# Machine-learning estimates for known or invented materials

crystal  theory  remark  electron barrier [eV]
Lu in contact with ZnO(000-1)  ML-r2SCAN with HSE06 band edges  this method failed a lab check  -0.08
W5Si3 in contact with 4H-SiC(000-1)  ML-r2SCAN with HSE06 band edges  this method failed a lab check  1.45
ZrAs on ZnO(10-10)  ML-r2SCAN with HSE06 band edges  this method failed a lab check  -0.26
AuCu3 in contact with BAs(001)  ML-r2SCAN with HSE06 band edges  this method failed a lab check  1.33
LaB6 in contact with Si(111), with segregated Ba  ML-r2SCAN with HSE06 band edges  this method failed a lab check  0.42
MgEr in contact with Cd2SeTe(001)  ML-r2SCAN with HSE06 band edges  this method failed a lab check; 4f levels left out  -0.27
V3Ge in contact with c-BN(110)  ML-r2SCAN with HSE06 band edges  this method failed a lab check  3.10
Ag3Sn in contact with O-terminated diamond(001)  ML-r2SCAN with HSE06 band edges  this method failed a lab check  2.96
TiSi in contact with AlN(000-1)  ML-r2SCAN with HSE06 band edges  this method failed a lab check  2.15
VRh in contact with AlGaAs2(110)  ML-r2SCAN with HSE06 band edges  this method failed a lab check  0.85
YSb in contact with diamond(110)  ML-r2SCAN with HSE06 band edges  this method failed a lab check  4.18
Ti3Pd5 on ZnO(000-1)  ML-r2SCAN with HSE06 band edges  this method failed a lab check  0.22
BeCu in contact with GaP(001)  ML-r2SCAN with HSE06 band edges  this method failed a lab check  1.20
Ti5Sn3 in contact with diamond(111)  ML-r2SCAN with HSE06 band edges  this method failed a lab check  3.90
ZrIr2 on α-Ga2O3(0001)  ML-r2SCAN with HSE06 band edges  this method failed a lab check  0.33
ScP on 6H-SiC(000-1)  ML-r2SCAN with HSE06 band edges  this method failed a lab check  1.83